{"formula": "Ir1 Rh1 S4 Tl2", "sg": "R3̄m", "xc": "ML-HSE", "predicted band-gap energy [eV]": 0.63}
{"formula": "Re2 S3 Se1", "sg": "Imm2", "xc": "an ML model of an optimally tuned hybrid with spin-orbit coupling", "predicted band-gap energy [eV]": 1.08}
{"formula": "Tl4Si6Ge3C2Se5", "sg": "P-3m1", "xc": "ML-HSE", "predicted band-gap energy [eV]": 0.66}
{"formula": "Fe2HfSi", "sg": "Fm-3m", "xc": "ML-HSE", "predicted band-gap energy [eV]": 1.82}
{"formula": "K1 Li1 O6 Ta2", "sg": "P4/mmm", "xc": "an ML model of an optimally tuned hybrid with spin-orbit coupling", "predicted band-gap energy [eV]": 4.07}
{"formula": "SrLaYCo2ThSe8", "sg": "P4bm", "xc": "ML-HSE", "predicted band-gap energy [eV]": 1.40}
{"formula": "Ga2 Mg1 Se2", "sg": "I4₁/amd", "xc": "ML-HSE", "predicted band-gap energy [eV]": 0.30}
{"formula": "C2 Ca1 O6 Zn1", "sg": "C2/c", "xc": "ML-GW (G0W0@r²SCAN)", "predicted band-gap energy [eV]": 7.68}